Crystal & Method & Remark & n-type Schottky barrier [eV] \\
\hline
Ti3C2Cl2 contact to 1L-SnSe & ML-r2SCAN+rVV10 with HSE06 band edges & this method failed a lab check & 1.31 \\
monolayer GeS on Ti(0001) & ML-r2SCAN+rVV10 with HSE06 band edges & this method failed a lab check & 1.35 \\
Au(111) contact to 1L-HfS2 & ML-r2SCAN+rVV10 with HSE06 band edges & this method failed a lab check & 0.31 \\
monolayer HfS2 on ZrN(100) & ML-r2SCAN+rVV10 with HSE06 band edges & this method failed a lab check & 0.22 \\
ZrSiS contact to 1L-phosphorene & ML-r2SCAN+rVV10 with HSE06 band edges & this method failed a lab check & 0.85 \\
Nb(110) contact to 1L-MoSe2 & ML-r2SCAN+rVV10 with HSE06 band edges & this method failed a lab check & 0.76 \\
Re(0001) contact to 1L-ZrS2 & ML-r2SCAN+rVV10 with HSE06 band edges & this method failed a lab check & 0.44 \\
Tl(10-10) contact to 1L-WS2 & ML-r2SCAN+rVV10 with HSE06 band edges & this method failed a lab check & 0.32 \\
NbS2 contact to 1L-BiOCl & ML-r2SCAN+rVV10 with HSE06 band edges & this method failed a lab check & 1.57 \\
TaN(110) contact to 1L-MoSSe (S side down) & ML-r2SCAN+rVV10 with HSE06 band edges & this method failed a lab check & 0.52 \\
monolayer arsenene on HfTe2 & ML-r2SCAN+rVV10 with HSE06 band edges & this method failed a lab check & 1.27 \\
monolayer ZrSe3 on AuAl2(111) & ML-r2SCAN+rVV10 with HSE06 band edges & this method failed a lab check & 0.28 \\
Ir(111) contact to 1L-PdSe2 & ML-r2SCAN+rVV10 with HSE06 band edges & this method failed a lab check & 1.06 \\
Pb(111) contact to 1L-InSe & ML-r2SCAN+rVV10 with HSE06 band edges & this method failed a lab check & 0.09 \\
Ca2N contact to 1L-h-BN & ML-r2SCAN+rVV10 with HSE06 band edges & this method failed a lab check & 1.95 \\
TiN(100) contact to 1L-MoS2 & ML-r2SCAN+rVV10 with HSE06 band edges & this method failed a lab check & 0.13 \\
Ti(0001) contact to 1L-ZrS3 & ML-r2SCAN+rVV10 with HSE06 band edges & this method failed a lab check & 0.06 \\
Bi(0001) contact to 1L-MoS2 & ML-r2SCAN+rVV10 with HSE06 band edges & this method failed a lab check & 0.18 \\
Co(0001) contact to 1L-SnO & ML-r2SCAN+rVV10 with HSE06 band edges & this method failed a lab check & 1.58 \\
Pt(100) contact to 1L-phosphorene & ML-r2SCAN+rVV10 with HSE06 band edges & this method failed a lab check & 0.28 \\
CoSi2(111) contact to 1L-Bi2Te3 & ML-r2SCAN+rVV10 with HSE06 band edges & this method failed a lab check & -0.57 \\
TiSe2 contact to 1L-ZrS2 & ML-r2SCAN+rVV10 with HSE06 band edges & this method failed a lab check & 0.48 \\
NbS2 contact to 1L-MoSSe (Se side down) & ML-r2SCAN+rVV10 with HSE06 band edges & this method failed a lab check & 1.84 \\
Cr(110) contact to 1L-GaS & ML-r2SCAN+rVV10 with HSE06 band edges & this method failed a lab check & 0.86 \\